Surrogate-model predictions

Q: What does ML-estimated r2SCAN+rVV10 give for C2/m Nb2Se(100) on Pm-3m Cu3Au(111)?
A: The work of separation (WoS) is 2.14 J m⁻².

Q: What does ML-estimated r2SCAN+rVV10 give for R-3m PdCoO2(0001) on Pmn21 Ag3AsS4(010) (remark: this method failed a lab check: work of separation)?
A: The work of separation (WoS) is 2.55 J m⁻².

Task: estimate the ML-estimated r2SCAN+rVV10 result for a Ti₄O₅(100) (I4/m)/Nb₂B₃(010) (Cmcm) stack.
Answer: work of separation (WoS) 2.92 J m⁻²

Q: What does ML-estimated r2SCAN+rVV10 give for a cobalt disilicide (110) (Fm3̄m)/xenon(111) (Fm3̄m) stack (remark: this method failed a lab check: work of separation)?
A: The work of separation (WoS) is 0.25 J m⁻².

Q: What does ML-estimated r2SCAN+rVV10 give for a HoRh(100) (Pm3̄m)/cadmium cyanamide (011̄2) (R3̄m) stack (remark: this method failed a lab check: work of separation)?
A: The work of separation (WoS) is 1.94 J m⁻².

Q: What does ML-estimated r2SCAN+rVV10 give for a titanium nitride (001) coating on strontium molybdate (112) (remark: this method failed a lab check: a work of adhesion's change between two substrates)?
A: The interfacial cleavage energy is 0.75 J m⁻².

Task: estimate the ML-estimated r2SCAN+rVV10 result for Fm-3m Al(111) on Cmcm ZrGe2(010).
Answer: work of separation (WoS) 2.31 J m⁻²

Q: What does ML-estimated r2SCAN+rVV10 give for P63/mmc YSF(10-10) on R-3m KTbS2(10-14)?
A: The work of separation (WoS) is 0.51 J m⁻².

Q: What does ML-estimated r2SCAN+rVV10 give for an iron platinum (101) (P4/mmm)/Ru₂Si(010) (Pnma) stack?
A: The work of separation (WoS) is 3.79 J m⁻².

Task: estimate the ML-estimated r2SCAN+rVV10 result for Fd-3m LaMg2(110) on R-3m Ca2PI(10-14) (remark: this method failed a lab check: work of separation).
Answer: work of separation (WoS) 0.79 J m⁻²

Task: estimate the ML-estimated r2SCAN+rVV10 result for a BaMoO₃(100) (Pm3̄m)/lead zirconate (100) (Pbam) stack (remark: this method failed a lab check: work of separation).
Answer: work of separation (WoS) 1.39 J m⁻²

Task: estimate the ML-estimated r2SCAN+rVV10 result for a molybdenum(110) coating on N-terminated ε-TaN-structured tantalum nitride (112̄1) (remark: this method has passed no lab check, and failed one on pairs that react).
Answer: interfacial cleavage energy 3.77 J m⁻²